Properties predicted by machine learning (not first-principles results)

- palladium gold phosphide (Pd7AuP2) (I4/mmm), (105)-oriented surface: ML-DFT-r2SCAN surface energy 1.27 J/m2